Surrogate-model predictions

Calculations on interstitial potassium beside antimony in place of one silicon atom in α-quartz SiO2 with estimated HSE06 yield a E_B (neutral) of 4.46 eV.
Calculations on the nearest-neighbour pair of F on the O sublattice and the Ti-on-Zn substitution in wurtzite ZnO with estimated HSE06 yield a fixed-charge binding energy (q = +2) of -0.71 eV.
Calculations on one Si atom in place of a host N atom immediately neighbouring the Cd-on-Si substitution in β-Si3N4 with ML-predicted HSE06 yield a binding energy for E_F pinned at mid-gap of 1.98 eV.
Calculations on Cl on As's site next to Ga on As's site in zinc-blende GaAs with ML-predicted HSE06 yield an association energy for Cl_As(+2) + Ga_As(-1) → Cl_As–Ga_As(+1) of 0.75 eV.